La<sub>3</sub>FeBi (space group R3m, no. 160) was studied in ML-r2SCAN+rVV10, where its estimated band gap equals 0.0 eV.
Ag<sub>3</sub>AuS<sub>2</sub> (space group R32, no. 155) was studied in ML-HSE06, where its estimated band gap equals 2.1 eV.
Within an ML model of the study of adsorption in HSE06 (starting from r2SCAN's structures), the (010) surface of Sc3MgC4 (space group Immm) is found to have an adsorption energy E<sub>ads</sub> of Cl at the HSE06 level of -2.7 eV.
monolayer MoS2 on Rh(110) was studied in ML-r2SCAN+rVV10, where its rigid work of separation equals 1.9 J/m².